These calculated values have been blurred a little, so none is exact

approximate DFT-HSE06 run on monoclinic HfO2 [P21/c], C on O's site next to Sn on Hf's site (remark: the host may rearrange around C_O–Sn_Hf(+6); C_O–Sn_Hf(+6) may not be converged) finished: (6+/4+) charge transition level below the CBM = 4.07 eV
approximate DFT-HSE06 run on 4H-SiC, vanadium substitutional on silicon finished: (1+/0) charge transition level below the CBM = 2.14 eV
approximate DFT-HSE06 run on beta-Si₃N₄, nitrogen vacancy defect complexed with a titanium substitutional on silicon finished: (0/1−) charge transition level below the CBM = 2.62 eV
approximate DFT-HSE06 run on hexagonal GaN, native nitrogen interstitial complexed with a sulfur substitutional on nitrogen finished: (1+/0) charge transition level below the CBM = 2.32 eV
approximate DFT-HSE06 run on bixbyite In₂O₃, fluorine interstitial complexed with a fluorine substitutional on oxygen finished: (1+/0) charge transition level below the CBM = 2 eV
approximate DFT-HSE06 run on hexagonal La2O3 [P-3m1], F on O's site next to Sr on La's site finished: (0/2−) charge transition level below the CBM = -0.11 eV
approximate DFT-HSE06 run on cubic diamond (C), substitutional sulfur impurity complexed with a substitutional phosphorus impurity finished: (2+/1+) charge transition level below the CBM = 3.27 eV
approximate DFT-HSE06 run on wurtzite ZnO [P6₃mc, No. 186], tin substitutional on zinc complexed with a chlorine substitutional on oxygen finished: (3+/1+) charge transition level below the CBM = 0.36 eV
approximate DFT-HSE06 run on ordered Hf₀.₅Zr₀.₅O₂ [Pc, No. 7], lanthanum substitutional on hafnium complexed with an aluminum substitutional on hafnium, ordered alloy (remark: the host may rearrange around Al_Hf–La_Hf(0)) finished: (0/2−) charge transition level below the CBM = 4.19 eV
approximate DFT-HSE06 run on HfSiO4 [I41/amd], La on Hf's site next to La on Hf's site finished: (1+/0) charge transition level below the CBM = 6.82 eV
approximate DFT-HSE06 run on diamond cubic Si [Fd-3m, No. 227], substitutional platinum impurity complexed with a substitutional arsenic impurity finished: (0/1−) charge transition level below the CBM = 0.1 eV
approximate DFT-HSE06 run on diamond-cubic Ge [Fd-3m], S on Ge's site next to interstitial F finished: (1+/1−) charge transition level below the CBM = -0.32 eV